Approximate values: calculated results with some random noise added.

We report the approximate DFT-HSE06 metastable acceptor level (−/0) below Ec for an oxygen interstitial adjacent to hafnium replacing aluminum (O_i–Hf_Al) in alpha-Al2O3 as about 4.96 eV.
The predicted metastable triple donor level (2+/3+) above Ev for Al on Ga's site next to interstitial Ga in wurtzite GaN (P63mc) (remark: Al_Ga–Ga_i(+3) has rearranged away from the named sites), using approximate DFT-r2SCAN, is about 1.40 eV.
The approximate DFT-HSE06 value of the complex binding energy (positive means attraction) for neutral pair from neutral constituents for beryllium replacing aluminum adjacent to boron replacing aluminum (Be_Al–B_Al) in AlN is about 0.2 eV.
Estimated valence band offset Ev(first layer) − Ev(second layer) for the Cd0.5Zn0.5Se/CdTe0.0625S0.9375 interface (substrate: InP(001)) (approximate HSE06 + spin-orbit coupling): 0.3 eV.
The energy at the top of the highest solute-atom jump for diffusion of the Nb_Zr-Vac_Zr complex in rock-salt ZrN, according to approximate DFT-r2SCAN, is 4.3 eV.
In approximate DFT-HSE06, the transition level (0/2+) above Ev associated with nitrogen replacing oxygen adjacent to aluminum replacing gallium (N_O–Al_Ga) in InGaZnO4 (P2/m, ordered mixed crystal) is about 1.3 eV.
The approximate r2SCAN+rVV10 with HSE06 band edges number for the conduction band offset Ec(film) − Ec(substrate) of Cmc21 BaMgF4(010) on P42/mnm SnO2(100) is about 4.8 eV.
Checked the approximate DFT-HSE06 transition level (3+/4+) below Ec for nitrogen replacing oxygen adjacent to calcium replacing lanthanum (N_O–Ca_La) in rhombohedral LaAlO3 (R-3c) and got 4.7 eV.
If approximate HSE06 + spin-orbit coupling is used for substitutional In on Si site 10, coordinated by 5 Ti and 3 Si, on the film side of the interface between Si and amorphous Ti0.50Si0.50 (wide sample 6), the resulting E_seg relative to the bulk is -0.83 eV.
The work of interfacial separation for P42/mnm MgSb2O6(100) on P42/mnm SnO2(100), according to approximate r2SCAN+rVV10, is about 3.77 J m-2.
Our approximate DFT-r2SCAN estimate of the transition level (4−/2−) above Ev for tin replacing hafnium adjacent to barium replacing hafnium (Sn_Hf–Ba_Hf) in m-HfO2 (remark: some electrons of Ba_Hf–Sn_Hf(-4) may be the host's own; the host may rearrange around Ba_Hf–Sn_Hf(-4)) is 4.38 eV.
[approximate DFT-HSE06] The metastable acceptor level (−/0) below Ec for N on O's site next to N on O's site in hexagonal La2O3 (P-3m1) (remark: a level of N_O–N_O may be missing) is 1.65 eV.
This section concerns bilayer InBr3, whose interlayer separation energy in approximate r2SCAN+rVV10 is 0.29 J m-2.
According to approximate DFT-r2SCAN, the double donor level (+/2+) above Ev for oxygen replacing arsenic adjacent to a gallium antisite on the arsenic site (O_As–Ga_As) in GaAs (remark: at or just beyond a band edge in HSE06) equals about 0.2 eV.
The approximate r2SCAN (VASP, relaxed) result for the ΔSBH for electrons of the sulfur dopant occupying silicon site 23 (surrounded by 7 Ti, 1 Ge and 1 Si) in the film of an a-Ti0.50(Si,Ge)0.50-on-Si0.5Ge0.5 contact (wide sample 3) is about 0.0 eV.
We report the approximate r2SCAN+rVV10 work of separation (WoS) for the Re (0001)/Sr-terminated SrHfO3 (101) (orthorhombic perovskite structure) interface (remark: this method failed a lab check: a work of adhesion's change between two substrates) as 1.4 J m-2.
The approximate DFT-HSE06 prediction for the complex binding energy (positive means attraction) for neutral pair from neutral constituents of phosphorus at a substitutional site adjacent to aluminum at a substitutional site (P_Ge–Al_Ge) in Ge is about 1.57 eV.
